amorphous yttrium dititanate in contact with gallium nitride | ML-r2SCAN with hybrid band edges (remark: a learned potential made the glass; this method failed a lab check) | conduction band offset (CBO, Y2Ti2O7 relative to GaN) 1.05 eV
amorphous boron oxide in contact with Ga2AsP | ML-r2SCAN with hybrid band edges (remark: a learned potential made the glass; this method failed a lab check) | conduction band offset (CBO, B2O3 relative to Ga2AsP) 3.90 eV
amorphous Lu0.8Sc0.2O0.91N0.39 in contact with gallium nitride | ML-r2SCAN with hybrid band edges (remark: a learned potential made the glass; this method failed a lab check) | conduction band offset (CBO, Lu0.8Sc0.2O0.91N0.39 relative to GaN) 0.91 eV
amorphous Be0.4Sr0.6O in contact with 4H-SiC | ML-r2SCAN with hybrid band edges (remark: a learned potential made the glass; this method failed a lab check) | conduction band offset (CBO, Sr0.6Be0.4O1 relative to 4H-SiC) 0.00 eV
amorphous Tb0.7Hf0.3ON0.43 in contact with gallium nitride | ML-r2SCAN with hybrid band edges (remark: a learned potential made the glass; this method failed a lab check; 4f levels left out) | conduction band offset (CBO, Tb0.7Hf0.3O1N0.43 relative to GaN) 1.07 eV
amorphous Al0.9Si0.1O1.33N0.15 on Ge | ML-r2SCAN with hybrid band edges (remark: a learned potential made the glass; this method failed a lab check) | conduction band offset (CBO, Al0.9Si0.1O1.33N0.15 relative to Ge) 2.77 eV
amorphous GaN0.27O1.09 in contact with single-layer tungsten disulfide | ML-r2SCAN with hybrid band edges (remark: a learned potential made the glass; this method failed a lab check) | conduction band offset (CBO, Ga1O1.09N0.27 relative to WS2) -0.26 eV
amorphous SmN0.39O0.91 in contact with gallium nitride | ML-r2SCAN with hybrid band edges (remark: a learned potential made the glass; this method failed a lab check; 4f levels left out) | conduction band offset (CBO, Sm1O0.91N0.39 relative to GaN) 0.57 eV